According to ML-r2SCAN+rVV10 with HSE06 band edges, a BaZnOS(010)/BeTe(110) stack has a valence band offset ΔE_v (positive if lower in the substrate) of -1.79 eV.